ML estimates for possibly hypothetical materials.

## amorphous Si36Ti5Te39As20
ML-DFT-r2SCAN results
remark: a learned potential made the glass
static dielectric constant: 13